Task: estimate the ML-DFT-r2SCAN result for a (100)-oriented surface of scandium orthovanadate (ScVO4) [P4/mcc] (from the bulk band edges).
Answer: ionization potential 8.2 eV

Q: What does ML-DFT-HSE06 give for a (001)-oriented surface of barium aluminum oxide (BaAl2O4) [P21/m] (from the bulk band edges)?
A: The ionization potential is 3.1 eV.

Q: What does ML-DFT-HSE06 give for a (10-12)-oriented surface of mercury(II) sulfide (HgS) [P3221] (from the bulk band edges)?
A: The ionization potential is 6.5 eV.

Task: estimate the ML-r2SCAN+rVV10 result for RbAlCl4 (001) [Pnma] (from the bulk band edges).
Answer: ionization potential 8.1 eV

Q: What does ML-DFT-HSE06 give for MgBeS2 (010) [Pmn21] (from the bulk band edges)?
A: The ionization potential is 6.9 eV.

Task: estimate the ML-DFT-HSE06 result for Rb2NaGaF6 (001) [P1] (from the bulk band edges).
Answer: ionization potential 8.1 eV

Q: What does ML-DFT-r2SCAN give for Sr2Pu3Mn5I30 (-412) [P1] (from the bulk band edges)?
A: The ionization potential is 6.3 eV.

Task: estimate the ML-DFT-r2SCAN result for K2BeGeO4 (10-2) [P21/c] (from the bulk band edges).
Answer: ionization potential 4.8 eV

Q: What does ML-DFT-r2SCAN give for Cu3NbO4 (10-10) [P63] (from the bulk band edges)?
A: The ionization potential is 5.2 eV.

Task: estimate the ML-DFT-r2SCAN result for Ba2(H2)F2 (110) [C2/m] (from the bulk band edges).
Answer: ionization potential 4.6 eV

Task: estimate the ML-DFT-HSE06 result for Sr2CaTe3 (101) [Immm] (from the bulk band edges).
Answer: ionization potential 4.7 eV

Task: estimate the ML-DFT-r2SCAN result for a (22-1)-oriented surface of magnesium tetraphosphide (MgP4) [P-1] (from the bulk band edges).
Answer: ionization potential 5.1 eV

Task: estimate the ML-r2SCAN+rVV10 result for Zn3AsP (11-1) [P21/m] (from the bulk band edges).
Answer: ionization potential 4.6 eV

Task: estimate the ML-DFT-r2SCAN result for the (110) surface of Zn2Ge7O16 [P-4b2] (from the bulk band edges).
Answer: ionization potential 8.3 eV

Q: What does ML-r2SCAN+rVV10 give for CdBe2Te3 (100) [Cmc21] (from the bulk band edges)?
A: The ionization potential is 5.5 eV.

Q: What does ML-DFT-HSE06 give for the (33-1) surface of MgV2Pd3Se9 [C2] (from the bulk band edges)?
A: The ionization potential is 6.1 eV.